formula  symmetry  functional  result
CaPtZnAs2  I-4m2  ML-r²SCAN  states at Fermi level with spin-orbit coupling 0.288 per eV per atom
Mg4ZnTe5  P3m1  ML-r²SCAN + SOC  r2SCAN gap with the coupling 2.06 eV